# Learned estimates of DFT results for known or invented materials (not first-principles results)

ML-r²SCAN+rVV10 gives Fe(110) on WO3(001) (monoclinic tungsten trioxide structure) (remark: this method failed a lab check) a reversible work per unit area to separate the interface into two free surfaces of 1.52 J/m2.

ML-r²SCAN+rVV10 gives a film of Pb(001) on HfN(001) (remark: this method failed a lab check) a reversible work per unit area to separate the interface into two free surfaces of 1.39 J/m2.

ML-r²SCAN+rVV10 gives a film of Ta(110) on B-ended ReB2(0001) (remark: this method failed a lab check) a reversible work per unit area to separate the interface into two free surfaces of 5.27 J/m2.

ML-r²SCAN+rVV10 gives a film of In(101) on OsO2(110) (remark: this method failed a lab check) a reversible work per unit area to separate the interface into two free surfaces of 1.97 J/m2.

ML-r²SCAN+rVV10 predicts that Nb(110) on BiOCl(001) (matlockite structure) (remark: this method failed a lab check) has a reversible work per unit area to separate the interface into two free surfaces of 0.88 J/m2.

ML-r²SCAN+rVV10 predicts that a film of Mo(110) on B-ended AlB2(10−14) (remark: this method failed a lab check) has a reversible work per unit area to separate the interface into two free surfaces of 4.21 J/m2.

ML-r²SCAN+rVV10 gives a film of Hf(0001) on NaTaO3(010) (remark: this method failed a lab check) a reversible work per unit area to separate the interface into two free surfaces of 1.32 J/m2.

ML-r²SCAN+rVV10 predicts that Cd(0001) on HfO2(001) (tetragonal zirconia structure) (remark: this method failed a lab check) has a reversible work per unit area to separate the interface into two free surfaces of 0.46 J/m2.